Estimates from a network trained on simulations for real and hypothetical materials (not first-principles results).

Calculations on the O impurity in Ni at T = 900 K with ML-r²SCAN yield a free energy of grain boundary segregation of -1.3 eV.
With ML-r²SCAN, we obtain for As in Pt at 550 K a free energy of grain boundary segregation of -0.7 eV.
With ML-r²SCAN, we obtain for the Se impurity in Ti at T = 650 K a free energy of grain boundary segregation of -0.6 eV.
With ML-r²SCAN, we obtain for the B impurity in Rh at T = 400 K a free energy of grain boundary segregation of -1.2 eV.
With ML-r²SCAN, we obtain for the Os impurity in Mo at T = 700 K a free energy of grain boundary segregation of -0.9 eV.
Calculations on As in Rh at 700 K with ML-r²SCAN yield a free energy of grain boundary segregation of -0.9 eV.
With ML-r²SCAN, we obtain for Se in Ti at 600 K a free energy of grain boundary segregation of -0.6 eV.
Calculations on the Cl impurity in Al at T = 800 K with ML-r²SCAN yield a free energy of grain boundary segregation of -1.4 eV.
Calculations on the Hg impurity in Cu at T = 500 K with ML-r²SCAN yield a free energy of grain boundary segregation of -0.5 eV.
Calculations on the Ba impurity in Ti at T = 650 K with ML-r²SCAN yield a free energy of grain boundary segregation of -0.6 eV.
With ML-r²SCAN, we obtain for La in Ta at 550 K a free energy of grain boundary segregation of -1.4 eV.
With ML-r²SCAN, we obtain for the Ru impurity in Ni at T = 400 K a free energy of grain boundary segregation of -0.2 eV.
Calculations on the Hg impurity in Cu at T = 850 K with ML-r²SCAN yield a free energy of grain boundary segregation of -0.5 eV.
Calculations on the Hf impurity in Cu at T = 400 K with ML-r²SCAN yield a free energy of grain boundary segregation of -0.9 eV.
With ML-r²SCAN, we obtain for the B impurity in Ni at T = 550 K a free energy of grain boundary segregation of -1.6 eV.
With ML-r²SCAN, we obtain for the Tl impurity in Ag at T = 550 K a free energy of grain boundary segregation of -0.2 eV.